* Ti₁₃Pd₂ (space group P1̄, No. 2), (11̄0) facet: ML-r²SCAN work function 3.87 eV
* Mg₃Ti₃Pt₉O₁₄ (space group R3m, No. 160), (112̄0) facet: ML-r²SCAN work function 4.65 eV
* SrRu₂As₂ (space group I4/mmm, No. 139), (100) facet: ML-r²SCAN work function 3.80 eV
* Ta₆ReTe (space group Pm3̄, No. 200), (110) facet: ML-r2SCAN+rVV10 work function 3.93 eV
* CuAl (space group Pm3̄m, No. 221), (211) facet: ML-r²SCAN work function 4.47 eV
* BaZn₂Sn (space group P6₃/mmc, No. 194), (0001) facet: ML-r²SCAN work function 1.72 eV
* Sc₁₈Fe₄P₁₅N (space group Pm, No. 6), (001) facet: ML-LDA work function 3.77 eV
* Mn₃O (space group P3̄1m, No. 162), (0001) facet: ML-r²SCAN work function 4.59 eV
* Nb₅RuIr₄ (space group P4/mmm, No. 123), (001) facet: ML-r²SCAN work function 4.40 eV
* NiPd₂Ge₃ (space group P2₁/c, No. 14), (111̄) facet: ML-r²SCAN work function 4.68 eV
* Mn₄H (space group Pm3̄m, No. 221), (221) facet: ML-r²SCAN work function 4.04 eV
* Li₂NiSn (space group F4̄3m, No. 216), (110) facet: ML-r²SCAN work function 3.92 eV
* Sc₄MgIn₃ (space group Pmma, No. 51), (010) facet: ML-r²SCAN work function 3.79 eV
* Ti₇Mn₆ZnN₃ (space group P3̄m1, No. 164), (011̄2) facet: ML-r²SCAN work function 3.80 eV
* La₃Si₂ (space group R3̄, No. 148), (0001) facet: ML-PBEsol work function 2.56 eV
* Ir₅As₄ (space group P4̄3m, No. 215), (110) facet: ML-r²SCAN work function 4.95 eV